Estimates, from a fitted model

For each compound: ML-estimated volume per atom [Å³]; ML-estimated thermal conductivity [W/mK]
Yb3Cu6B5: 12.66 28.0
CaRbPS4: 26.1 1.30
BaPtF6: 14.43 1.20
SrEu2Si3O10: 13.13 3.60
HfK2SnS4: 25.7 0.92
Ce2Br5: 31.6 0.81
EuSr: 51.1 10.3
KZn2Tc2C4Cl2O24: 15.96 1.95
YbInAg: 24.0 23.5
Co0.85Ni0.15Sb2: 20.3 3.06
P7H5: 16.41 4.43
RbTiTl2Cl6: 29.0 0.425
Te0.98H8Ir0.02C4Cl4O2: 14.27 1.46
Na2AlSb2: 28.6 1.40
Ni5Se4N2O12: 12.11 2.91
SrZnFeF7: 13.17 1.91
LiV2CrO7: 11.82 2.61
NaTeFO3: 13.65 2.46
H2GeCO3SeF3: 13.61 1.16
Cu7HClF4: 12.90 0.76
Na2Mg2C6S6N6O3: 20.9 2.35
Au3Ge7Tb: 19.19 9.3
BaH2Pb2I2BrO2: 24.1 0.57
RbSnCl3: 32.2 0.65
triclinic Ag10C7SeSI2N2 (P-1): 19.32 0.494
Ca4CuH4N2Cl2: 15.16 2.09
Ba0.95Y0.05Ge6: 22.8 4.81
RbZn2As2HO8: 14.99 1.78
Tm2Ga3Co: 18.34 7.8
CsGd2AgS4: 25.8 0.99
Cs2Cr15Ni3S23: 17.85 2.03
EuIrPd4Ca2: 19.32 20.3